a-SbTeSe (atomic ratio Sb:Te:Se = 33:9:58) by ML-r2SCAN+D3 (remark: a learned potential made the glass) -> energy of formation (E$_{form}$) -0.14 eV per atom
Ag$_{3}$NiNbO$_{5}$ (No. 13) by ML-r2SCAN meta-GGA -> r2SCAN-BTE orientationally averaged lattice thermal conductivity at 300 K in the isotopically pure limit 3.9 W/m-K
Hf$_{8}$Sb$_{3}$Te$_{6}$PS$_{2}$ (No. 156) by ML-HSE06 hybrid DFT -> estimated bandgap 0.00 eV
Ag2GeTeS2 (Imm2) by ML-r2SCAN+rVV10 -> conduction-band effective mass 0.131 m0
F$\bar{4}$3m zinc sulfide (100) contacted by P6$_{3}$/mmc copper(II) sulfide (0001), fit 2 by ML-r2SCAN+rVV10 with HSE06 band edges (remark: this method failed a lab check) -> n-SBH 1.66 eV
a-GaGeTe (atomic ratio Ga:Ge:Te = 23:22:55) by an ML model of a learned potential -> density ρ 5.18 g cm⁻³
SrZr$_{x}$Hf$_{1-x}$O$_{3}$ (x = 0.75)/potassium tantalate interface grown on Sr$_{0.5}$Pb$_{0.5}$SnO$_{3}$(001) by an ML model of a dielectric-dependent hybrid+SOC (remark: this method failed a lab check) -> conduction band offset ΔE$_{c}$ (positive if lower in the first layer) -1.94 eV
amorphous As21Sc9S28Se42 by ML-r2SCAN meta-GGA (remark: a learned potential made the glass) -> static relative permittivity ε$_{r}$ 10.5
CsCaCl3 (Pnma), at 300 K by ML-r2SCAN+rVV10 -> monoisotopic lattice thermal conductivity 0.65 W/m-K
Y$_{8}$PSe$_{4}$S$_{3}$(10$\bar{1}$4) surface (No. 166) by ML-r2SCAN+rVV10 -> work function 2.56 eV
niobium(IV) oxide(110) surface (No. 141) by ML-r2SCAN meta-GGA -> work function 3.44 eV
AuLiZnAsO$_{4}$ (No. 18) by ML-HSE06 hybrid DFT -> E$_{f}$ -1.25 eV per atom
palladium(110)/1L-PtSe$_{2}$ junction by ML-r2SCAN+rVV10 with HSE06 band edges (remark: this method failed a lab check) -> n-SBH 1.11 eV
yttrium orthoaluminate (100) covered by thallium(0001) by ML-r2SCAN+rVV10 (remark: this method failed a lab check) -> ideal work of separation (W$_{sep}$) 0.61 J m⁻²
In$_{0.5}$Ga$_{0.5}$As$_{0.75}$Sb$_{0.25}$/In$_{0.5}$Al$_{0.4375}$Ga$_{0.0625}$As interface grown on InP(001) by ML-HSE06+SOC (remark: this method failed a lab check) -> conduction band offset ΔE$_{c}$ (positive if lower in the first layer) 0.33 eV
amorphous Y46Si36Fe18 oxynitride with 30% N by ML-r2SCAN+rVV10 (remark: a learned potential made the glass) -> formation energy relative to the pure elements -2.71 eV per atom
Bi$_{2}$Ni$_{2}$S$_{5}$ (No. 36) by ML-r2SCAN+rVV10 -> r2SCAN-BTE orientationally averaged lattice thermal conductivity at 300 K in the isotopically pure limit 1.42 W/m-K
CuScS$_{2}$ (No. 186), missing S atom, defect formation energy minimized over growth conditions by ML-r2SCAN with HSE06 band edges (remark: further charges may be stable) -> E$_{form}$ (E$_{F}$ at midgap) 2.55 eV
KTa$_{x}$Nb$_{1-x}$O$_{3}$ (x = 0.5)/LaGa$_{x}$Sc$_{1-x}$O$_{3}$ (x = 0.75) interface grown on K$_{0.5}$Ag$_{0.5}$NbO$_{3}$(001) by an ML model of a dielectric-dependent hybrid+SOC (remark: this method failed a lab check) -> valence band offset ΔE$_{v}$ (positive if lower in the second layer) 0.00 eV
NaGe(OH)$_{4}$ bilayer by ML-r2SCAN+rVV10 (remark: this method failed a lab check) -> interfacial work of separation 0.525 J m⁻²
NbMn on amorphous SiO2 by ML-r2SCAN meta-GGA (remark: a learned potential made the glass) -> unrelaxed W$_{sep}$ 1.98 J m⁻²
TiSbTe$_{4}$(10$\bar{1}$) surface (No. 11) by ML-r2SCAN+rVV10 -> work function 4.91 eV
Bi$_{7}$Ru$_{3}$O$_{18}$ (No. 8) by ML-r2SCAN, quasi-harmonic to first order -> direction-averaged linear expansion coefficient α$_{L}$(300 K) computed with the r2SCAN functional 7.3 10⁻⁶/K
C$_{20}$H$_{18}$S$_{2}$ (No. 36) by ML-HSE06 hybrid DFT -> estimated bandgap 3.80 eV
Ni$_{3}$Rh gate on a-HfSiO$_{4}$ by ML-r2SCAN meta-GGA (remark: a learned potential made the glass; this method failed a lab check) -> effective gate work function φ$_{m}$,eff 4.61 eV
Tl$_{3}$FeCl$_{5}$ (No. 97) by ML-r2SCAN+U+rVV10 and HSE06 -> electronic dielectric constant 4.02
Pnma YAlO3(100) on Pnma GeS(100), fit 3 by ML-r2SCAN+rVV10 with HSE06 band edges -> valence band offset ΔE$_{v}$ (positive if lower in the substrate) -3.12 eV
VAu$_{2}$ deposited on diamond(110) by ML-r2SCAN meta-GGA -> interface energy 3.88 J m⁻²
TeOBr4 (I4), O on Br's site by ML-HSE06 hybrid DFT (remark: further charges may be stable) -> transition level ε(0/−) measured from the VBM 0.88 eV
GaInSi$_{2}$O$_{2}$ (No. 186) by ML-r2SCAN+rVV10, without spin-orbit coupling, averaged at 300 K, over all directions -> mean hole effective mass m$_{h}$* 0.49 m0
Ba$_{3}$Ga$_{3}$H$_{3}$RhO$_{12}$ (No. 1), Mg incorporated on the Ba sublattice by ML-r2SCAN with HSE06 band edges (remark: further charges may be stable) -> transition level ε(0/−) measured from the VBM 2.51 eV
Zn3In6GeS13 (Pc) by ML-r2SCAN+rVV10 (remark: without LO-TO splitting) -> highest Γ-point phonon frequency 358 1/cm